Estimated by a model fitted to DFT

* Tm(10-10) on a LaCu2(0001) substrate: ML-r2SCAN+rVV10 work of separation 2.9 J m-2
* YRh2(111) on an InSb(100) substrate: ML-r2SCAN+rVV10 (remark: this method failed a lab check: work of separation) work of separation 2.9 J m-2
* P6222 NbGe2(10-10) on F-43m TaRuSb(110): ML-r2SCAN+rVV10 (remark: this method failed a lab check: work of separation) work of separation 2.7 J m-2
* Re(10-10) on a Ca3SnO(110) substrate: ML-r2SCAN+rVV10 (remark: this method failed a lab check: work of separation) work of separation 1.9 J m-2
* MnGa(001) on a MgSe(100) substrate: ML-r2SCAN+rVV10 (remark: this method failed a lab check: work of separation) work of separation 1.4 J m-2
* Sc3InN(110) on a Ta6S(001) substrate: ML-r2SCAN+rVV10 work of separation 3.4 J m-2
* BaNbO3(100) on an YMg(110) substrate: ML-r2SCAN+rVV10 work of separation 1.8 J m-2
* CuAl2(101) on a Pt2Ge(11-21) substrate: ML-r2SCAN+rVV10 work of separation 3.2 J m-2
* V6Si5(110) on a rhombohedral CuAlO2(11-20) substrate: ML-r2SCAN+rVV10 (remark: this method failed a lab check: work of separation) work of separation 1.3 J m-2
* Al2TiO5(011) on a Ge(111) substrate: ML-r2SCAN+rVV10 work of separation 0.5 J m-2
* tetragonal YSi2(001) on a ZrTe(10-10) substrate: ML-r2SCAN+rVV10 work of separation 0.8 J m-2
* Ti3B4(001) on a Nb2GaC(10-10) substrate: ML-r2SCAN+rVV10 work of separation 3.6 J m-2
* Fm-3m Pt(111) on P42/mnm IrO2(101): ML-r2SCAN+rVV10 work of separation 2.2 J m-2
* NdS(100) on a PbF2(110) substrate: ML-r2SCAN+rVV10 (remark: this method failed a lab check: work of separation) work of separation 1.2 J m-2
* I4/mcm V5Si3(100) on I4/mmm In(110): ML-r2SCAN+rVV10 work of separation 2.9 J m-2
* NaYS2(10-14) on a Cu3NbS4(100) substrate: ML-r2SCAN+rVV10 work of separation 0.9 J m-2
* orthorhombic perovskite-type LaInO3(001)–Ta(110) interface: ML-r2SCAN+rVV10 (remark: this method failed a lab check: a work of adhesion's change between two substrates) work of separation 3.7 J m-2
* YGe(001) on a Si(100) substrate: ML-r2SCAN+rVV10 (remark: this method failed a lab check: work of separation) work of separation 1.9 J m-2
* F-43m CuI(100) on R-3 Ba2BiSbO6(01-12): ML-r2SCAN+rVV10 work of separation 0.8 J m-2
* TiGa3(112) on a HoHg(110) substrate: ML-r2SCAN+rVV10 work of separation 2.3 J m-2
* I4/m Nb5Te4(110) on Pm-3n Nb3Au(100): ML-r2SCAN+rVV10 work of separation 1.9 J m-2
* Zn2V2O7(110) on a RhF3(01-12) substrate: ML-r2SCAN+rVV10 work of separation 1.2 J m-2
* Pnma Ni2Si(100) on P3m1 CuScS2(11-20): ML-r2SCAN+rVV10 (remark: this method failed a lab check: work of separation) work of separation 1.7 J m-2
* Sr2ZnN2(001) on a MoO3(100) substrate: ML-r2SCAN+rVV10 work of separation 1.1 J m-2
* Fd-3m MgCu2(111) on Fm-3m Ag(111): ML-r2SCAN+rVV10 work of separation 2.6 J m-2
* Ba3In2O6(001) on a TbPO4(110) substrate: ML-r2SCAN+rVV10 work of separation 0.8 J m-2
* cubic perovskite-type KTaO3(110)–Tl(0001) interface: ML-r2SCAN+rVV10 (remark: this method failed a lab check: a work of adhesion's change between two substrates) work of separation 0.6 J m-2
* P4/mmm TiAlN2(001) [rock salt (100)] on P63/mmc Zr2InN(0001): ML-r2SCAN+rVV10 work of separation 3.2 J m-2
* CuAl2-type Ta2Si(101)–Cu3Au(111) interface: ML-r2SCAN+rVV10 (remark: this method has passed no lab check, and failed one on pairs that react) work of separation 3.5 J m-2
* Hf(0001) on a PdTe(0001) substrate: ML-r2SCAN+rVV10 work of separation 3.4 J m-2
* Nb3Se4(10-10) on a CsCuO(100) substrate: ML-r2SCAN+rVV10 (remark: this method failed a lab check: work of separation) work of separation 1 J m-2
* rutile-type IrO2(101)–Co(0001) interface: ML-r2SCAN+rVV10 (remark: this method has passed no lab check, and failed one on pairs that react) work of separation 3.3 J m-2